film of Zr₃Ba on a-HfSiO₄ | ML-r2SCAN (remark: a learned potential made the glass; this method failed a lab check) | effective work function: 3.6 eV
GaPt on amorphous HfO2 | ML-r2SCAN (remark: a learned potential made the glass; this method failed a lab check) | effective work function: 4.2 eV
film of PdTi on a-HfO₂, with 4.5 interfacial O atoms per nm² | ML-r2SCAN (remark: a learned potential made the glass; this method failed a lab check) | effective work function: 4.0 eV
film of MgMo on a-ZrO₂, with 4.5 interfacial O atoms per nm² | ML-r2SCAN (remark: a learned potential made the glass; this method failed a lab check) | effective work function: 3.6 eV
largely disordered IrLu on amorphous ZrO2 with 2 O/nm² between them | ML-r2SCAN (remark: a learned potential made the glass; this method failed a lab check) | effective work function: 3.5 eV
film of crystalline Ti₃Lu on a-Al₂O₃ | ML-r2SCAN (remark: a learned potential made the glass; this method failed a lab check) | effective work function: 3.4 eV
film of HfOs on a-ZrO₂, with 7 interfacial O atoms per nm² | ML-r2SCAN (remark: a learned potential made the glass; this method failed a lab check) | effective work function: 3.8 eV
film of Pt₃Cu on a-ZrO₂ | ML-r2SCAN (remark: a learned potential made the glass; this method failed a lab check) | effective work function: 5.0 eV